Ag2 S2 Te2 Zn1 Zr1 (space group #42) was studied in ML-r²SCAN+rVV10, where its largest phonon band gap equals 39 1/cm.
Ga14 O33 Sr12 (space group #82) was studied in ML-r²SCAN, where its hole density-of-states effective mass equals 16.0 mₑ.